GaAsP (P content 12.5%)/InAlSb (In content 25%) interface on InP(001) / ML-HSE06 + SOC (remark: this method failed a lab check) / electron barrier from the first layer into the second: 0.58 eV
(101)-oriented HfPd6Sb surface (space group P4/mmm) / ML-r2SCAN meta-GGA / work function: 4.50 eV